Estimates from a network trained on simulations for real and hypothetical materials.

Calculations on Ho6MnBi2 (P-62m) with ML-GGA-PBEsol yield a G-modulus of 35 GPa.
Calculations on amorphous Te63Al37 oxide with ML-r2SCAN with HSE06's shift (remark: a learned potential made the glass; this method failed a lab check) yield an estimated band gap energy by the Tauc method of 3.8 eV.